Within ML-HSE06 with spin–orbit coupling, an Al0.625In0.375As/ZnTe0.25Se0.75 heterostructure, strained to InP (001) (remark: this method failed a lab check) is found to have a VBO (In0.375Al0.625As − ZnSe0.75Te0.25) of 0.21 eV.
Within ML-HSE06 with spin–orbit coupling, an In0.25Al0.5Ga0.25N/Ga0.625In0.375N heterostructure, strained to GaN (10−10) (remark: this method failed a lab check) is found to have a VBO (In0.25Al0.5Ga0.25N − In0.375Ga0.625N) of -0.43 eV.
Within ML-HSE06 with spin–orbit coupling, a Ga0.8125In0.1875As/Si0.5Ge0.375Sn0.125 heterostructure, strained to Ge (001) (remark: this method failed a lab check) is found to have a VBO (In0.1875Ga0.8125As − Si0.5Ge0.375Sn0.125) of -0.25 eV.
an AlAs/Ga0.375Al0.625As heterostructure, strained to Ge (110) was studied in ML-HSE06 with spin–orbit coupling (remark: this method failed a lab check), where its VBO (AlAs − Al0.625Ga0.375As) equals -0.22 eV.
ZnSe0.8125Te0.1875/AlAs0.5625P0.4375 on Ge(110) was studied in ML-HSE06 with spin–orbit coupling (remark: this method failed a lab check), where its VBO (ZnSe0.8125Te0.1875 − AlAs0.5625P0.4375) equals 0.02 eV.
an In0.1875Al0.25Ga0.5625As/In0.375Al0.625As0.75Sb0.25 heterostructure, strained to GaAs (001) was studied in ML-HSE06 with spin–orbit coupling (remark: this method failed a lab check), where its VBO (In0.1875Al0.25Ga0.5625As − In0.375Al0.625As0.75Sb0.25) equals -0.33 eV.
MgSe/AlAs0.125P0.875 on Al0.9375Ga0.0625P(110) was studied in ML-HSE06 with spin–orbit coupling (remark: this method failed a lab check), where its VBO (MgSe − AlAs0.125P0.875) equals -0.81 eV.
Within ML-HSE06 with spin–orbit coupling, a Ge0.625Si0.375/Ge0.8125Si0.1875 heterostructure, strained to Si (001) (remark: this method failed a lab check) is found to have a VBO (Si0.375Ge0.625 − Si0.1875Ge0.8125) of -0.20 eV.
Within ML-HSE06 with spin–orbit coupling, a Hg0.4375Mg0.5625S0.4375Te0.5625/In0.5625Al0.4375As0.5P0.1875Sb0.3125 heterostructure, strained to In0.25Al0.75As (001) (remark: this method failed a lab check) is found to have a VBO (Hg0.4375Mg0.5625S0.4375Te0.5625 − In0.5625Al0.4375As0.5P0.1875Sb0.3125) of -0.51 eV.
Zn0.5625Cd0.4375Se/MgSe0.9375Te0.0625 on Zn0.875Cd0.125Te(001) was studied in ML-HSE06 with spin–orbit coupling (remark: this method failed a lab check), where its VBO (Zn0.5625Cd0.4375Se − MgSe0.9375Te0.0625) equals 0.64 eV.
Within ML-HSE06 with spin–orbit coupling, a Si/Ge0.25Si0.75 heterostructure, strained to Si0.25Ge0.75 (001) (remark: this method failed a lab check) is found to have a VBO (Si − Si0.75Ge0.25) of -0.12 eV.
Within ML-HSE06 with spin–orbit coupling, a Ga0.875In0.125As/In0.8125Ga0.1875As0.0625P0.9375 heterostructure, strained to GaAs0.3125Sb0.6875 (001) (remark: this method failed a lab check) is found to have a VBO (In0.125Ga0.875As − In0.8125Ga0.1875As0.0625P0.9375) of 0.45 eV.